Machine-learning estimates, not calculations

A nearest-neighbor pair of a Li_i interstitial and scandium at a silicon site in α-quartz SiO2 (space group P3221) was studied in estimated HSE06 (remark: shallow levels aren't counted), where its ε(+1/0) above the valence band maximum equals 0.57 eV.

The Be_Ga-Ti_Ga complex in ZB GaAs was studied in ML-predicted HSE06 (remark: shallow levels aren't counted), where its ε(0/-1) above the valence band maximum equals 0.94 eV.

Within ML-HSE06, interstitial Co immediately neighbouring Ga occupying one Al site in theta-Al2O3 (space group C2/m) (remark: shallow levels aren't counted) is found to have a +2/+1 thermodynamic level (from VBM) of 2.37 eV.

A nearest-neighbor pair of a vacant C site and Br in place of one Si atom in 4H-SiC was studied in ML-HSE06 (remark: shallow levels aren't counted), where its transition level above valence band (+1/0) equals 1.85 eV.

The 1NN complex of I substituting for O with the F-on-O substitution in monoclinic HfO2 was studied in estimated HSE06 (remark: shallow levels aren't counted), where its thermodynamic +4/+2 level above the valence band equals 0.89 eV.

Within surrogate HSE, Se on Si's site next to interstitial vanadium (V, which isn't a vacancy) in diamond cubic Si (space group Fd-3m) (remark: shallow levels aren't counted) is found to have a transition level above valence band (+1/0) of 0.97 eV.